crystal; method; remark; work of interfacial separation per unit area [J m-2]
interface between La(111) and Ti-terminated TiB2(0001); ML-r2SCAN+rVV10; this method failed a lab check; 2.93
interface between K(110) and YTaO4(010); ML-r2SCAN+rVV10; this method failed a lab check; 0.39
La(001) on W-ended W2B(001) (CuAl2 structure); ML-r2SCAN+rVV10; this method failed a lab check; 3.02
K(110) on TiO2(110) (brookite structure); ML-r2SCAN+rVV10; this method failed a lab check; 1.18
interface between Au(001) and Na2O(111); ML-r2SCAN+rVV10; this method failed a lab check; 0.69
interface between Pb(111) and YAlO3(010); ML-r2SCAN+rVV10; this method failed a lab check; 1.20
TiAl(101) on VB(101) (CrB structure); ML-r2SCAN+rVV10; this method failed a lab check; 4.20
interface between Ba(110) and layered boron nitride-structured BN(0001); ML-r2SCAN+rVV10; this method failed a lab check; 0.33
interface between Cd(0001) and Zr-terminated ZrB2(0001); ML-r2SCAN+rVV10; this method failed a lab check; 2.82
Pb(111) on ZrSi(210) (FeB structure); ML-r2SCAN+rVV10; this method failed a lab check; 1.33
TiAl(101) on Si-ended La2SiO5(010) (X1 oxyorthosilicate structure); ML-r2SCAN+rVV10; this method failed a lab check; 1.25
interface between TiN(001) and BiOCl(001); ML-r2SCAN+rVV10; this method failed a lab check; 0.47